Surrogate-model predictions

Compound & Theory & Remark & Result \\
\hline
CrO2(101) [P42/mnm]/CoSn2(100) [I4/mcm] & ML-estimated r2SCAN+rVV10 & - & ideal work of separation (W_sep) 1.53 J/m^2 \\
CuI(110) [F-43m]/CuGaS2(110) [I-42d] & ML-estimated r2SCAN+rVV10 & - & ideal work of separation (W_sep) 0.34 J/m^2 \\
NiAl(110)/CaO(110) (rock salt type) & ML-estimated r2SCAN+rVV10 & this method failed a lab check: a work of adhesion's change between two substrates & separation work 1.62 J/m^2 \\
Fe(110)/YF3(010) (β-YF3 type) & ML-estimated r2SCAN+rVV10 & this method failed a lab check: a work of adhesion's change between two substrates & separation work 0.64 J/m^2 \\
LaFeO3(110) [Pnma]/AlP(110) [F-43m] & ML-estimated r2SCAN+rVV10 & - & ideal work of separation (W_sep) 1.72 J/m^2 \\
Ibam SiSe2(110) on P4/nmm AgLaOS(001) & ML-estimated r2SCAN+rVV10 & - & ideal work of separation (W_sep) 0.52 J/m^2 \\
NdB3O6(10-1) [C2/c]/TmOI(001) [P4/nmm] & ML-estimated r2SCAN+rVV10 & - & ideal work of separation (W_sep) 0.3 J/m^2 \\
GaAs(100) [F-43m]/SiO2(001) [P41212] & ML-estimated r2SCAN+rVV10 & - & ideal work of separation (W_sep) 1.43 J/m^2 \\
Y2C3(100) [I-43d]/CoGe(001) [C2/m] & ML-estimated r2SCAN+rVV10 & - & ideal work of separation (W_sep) 3.28 J/m^2 \\
SrSn(001) [Cmcm]/Hf3Te2(001) [I4/mmm] & ML-estimated r2SCAN+rVV10 & - & ideal work of separation (W_sep) 0.45 J/m^2 \\
Fe(110) [Im-3m]/Bi2O2Se(103) [I4/mmm] & ML-estimated r2SCAN+rVV10 & this method failed a lab check: work of separation & ideal work of separation (W_sep) 2.04 J/m^2 \\
P63/mcm Zr5Al3C(10-10) on I-42d ZnSnAs2(110) & ML-estimated r2SCAN+rVV10 & this method failed a lab check: work of separation & ideal work of separation (W_sep) 2.3 J/m^2 \\
CuSe2(010) [Pnnm]/InBO3(10-14) [R-3c] & ML-estimated r2SCAN+rVV10 & this method failed a lab check: work of separation & ideal work of separation (W_sep) 0.58 J/m^2 \\
P42/mnm IrO2(110) on Ccce AuSn4(010) & ML-estimated r2SCAN+rVV10 & - & ideal work of separation (W_sep) 2.07 J/m^2 \\
Nb2AlC(0001) [P63/mmc]/TlI(010) [Cmcm] & ML-estimated r2SCAN+rVV10 & this method failed a lab check: work of separation & ideal work of separation (W_sep) 1.29 J/m^2 \\
Pm-3m MgAu(111) on P21/m PbTi3O7(001) & ML-estimated r2SCAN+rVV10 & this method failed a lab check: work of separation & ideal work of separation (W_sep) 1.46 J/m^2 \\